# Predictions of a model fitted to DFT for real and hypothetical materials (not simulated directly)

When AlGaN$_2$ (10-10) contacted by PdCu$_3$ is calculated with ML-r2SCAN with HSE06 band edges (remark: this method failed a lab check), the n-type Schottky barrier height is 2.29 eV.
We ran ML-r2SCAN with HSE06 band edges on LaPb3 on α-Ga2O3(0001) (remark: this method failed a lab check) and found that its n-type Schottky barrier height is 0.52 eV.
We ran ML-r2SCAN with HSE06 band edges on GaN (000-1) contacted by Ti$_5$Sn$_3$ (remark: this method failed a lab check) and found that its n-type Schottky barrier height is 0.84 eV.
When InAlP$_2$ (001) contacted by BePd is calculated with ML-r2SCAN with HSE06 band edges (remark: this method failed a lab check), the n-type Schottky barrier height is 1.17 eV.
When H-terminated diamond (001) contacted by Hf$_2$Si is calculated with ML-r2SCAN with HSE06 band edges (remark: this method failed a lab check), the n-type Schottky barrier height is 4.75 eV.
When ZnSe (110) contacted by BeCo is calculated with ML-r2SCAN with HSE06 band edges (remark: this method failed a lab check), the n-type Schottky barrier height is 0.75 eV.
When Si (111) contacted by LaPd$_5$, with segregated In is calculated with ML-r2SCAN with HSE06 band edges (remark: this method failed a lab check), the n-type Schottky barrier height is 0.64 eV.
We ran ML-r2SCAN with HSE06 band edges on AlP (110) contacted by ZrRuSi (remark: this method failed a lab check) and found that its n-type Schottky barrier height is 0.58 eV.
When TaNi3 on Si(111) is calculated with ML-r2SCAN with HSE06 band edges (remark: this method failed a lab check), the n-type Schottky barrier height is 0.56 eV.
We ran ML-r2SCAN with HSE06 band edges on ErGa3 on Si(110) (remark: this method failed a lab check; 4f levels left out) and found that its n-type Schottky barrier height is 0.52 eV.
When ScSn2 on 6H-SiC(000-1) is calculated with ML-r2SCAN with HSE06 band edges (remark: this method failed a lab check), the n-type Schottky barrier height is 1.22 eV.
We ran ML-r2SCAN with HSE06 band edges on ZnO (000-1) contacted by AuGa$_2$ (remark: this method failed a lab check) and found that its n-type Schottky barrier height is 0.01 eV.
When Si (110) contacted by Ni$_3$Sn$_4$ is calculated with ML-r2SCAN with HSE06 band edges (remark: this method failed a lab check), the n-type Schottky barrier height is 0.59 eV.
When 4H-SiC (000-1) contacted by ScGa is calculated with ML-r2SCAN with HSE06 band edges (remark: this method failed a lab check), the n-type Schottky barrier height is 1.27 eV.
We ran ML-r2SCAN with HSE06 band edges on BeTe (001) contacted by TiRh$_3$ (remark: this method failed a lab check) and found that its n-type Schottky barrier height is 2.07 eV.
We ran ML-r2SCAN with HSE06 band edges on 4H-SiC (0001) contacted by V$_3$Ir (remark: this method failed a lab check) and found that its n-type Schottky barrier height is 1.15 eV.
When 4H-SiC (000-1) contacted by Sn is calculated with ML-r2SCAN with HSE06 band edges (remark: this method failed a lab check), the n-type Schottky barrier height is 2.37 eV.
We ran ML-r2SCAN with HSE06 band edges on O-terminated diamond (001) contacted by Nb$_3$Au (remark: this method failed a lab check) and found that its n-type Schottky barrier height is 3.21 eV.
We ran ML-r2SCAN with HSE06 band edges on 3C-SiC (110) contacted by V$_3$Pd (remark: this method failed a lab check) and found that its n-type Schottky barrier height is 0.34 eV.
We ran ML-r2SCAN with HSE06 band edges on AlN (10-10) contacted by Y$_5$Sn$_3$ (remark: this method failed a lab check) and found that its n-type Schottky barrier height is 2.34 eV.
We ran ML-r2SCAN with HSE06 band edges on HfC on AlN(10-10) (remark: this method failed a lab check) and found that its n-type Schottky barrier height is 2.59 eV.
We ran ML-r2SCAN with HSE06 band edges on AlSb (110) contacted by ZrC (remark: this method failed a lab check) and found that its n-type Schottky barrier height is 0.85 eV.
We ran ML-r2SCAN with HSE06 band edges on Ga$_2$AsP (001) contacted by NbPd$_3$ (remark: this method failed a lab check) and found that its n-type Schottky barrier height is 1.04 eV.
When ZnO (000-1) contacted by TaIr is calculated with ML-r2SCAN with HSE06 band edges (remark: this method failed a lab check), the n-type Schottky barrier height is 0.01 eV.
We ran ML-r2SCAN with HSE06 band edges on CdS (10-10) contacted by AuSn (remark: this method failed a lab check) and found that its n-type Schottky barrier height is 0.31 eV.
We ran ML-r2SCAN with HSE06 band edges on AlGaN$_2$ (0001) contacted by Ti$_3$Pt (remark: this method failed a lab check) and found that its n-type Schottky barrier height is 0.74 eV.
We ran ML-r2SCAN with HSE06 band edges on Nb4N5 on SiGe(110) (remark: this method failed a lab check) and found that its n-type Schottky barrier height is 0.76 eV.
We ran ML-r2SCAN with HSE06 band edges on Ge (001) contacted by PdSb$_2$ (remark: this method failed a lab check) and found that its n-type Schottky barrier height is 0.69 eV.
When ScGa2 on Si(001) is calculated with ML-r2SCAN with HSE06 band edges (remark: this method failed a lab check), the n-type Schottky barrier height is 0.14 eV.
We ran ML-r2SCAN with HSE06 band edges on BeTe (001) contacted by Ni$_3$B (remark: this method failed a lab check) and found that its n-type Schottky barrier height is 1.94 eV.
When Si (001) contacted by TiSe, with segregated P is calculated with ML-r2SCAN with HSE06 band edges (remark: this method failed a lab check), the n-type Schottky barrier height is 0.45 eV.
When Si (110) contacted by VH$_2$ is calculated with ML-r2SCAN with HSE06 band edges (remark: this method failed a lab check), the n-type Schottky barrier height is 0.36 eV.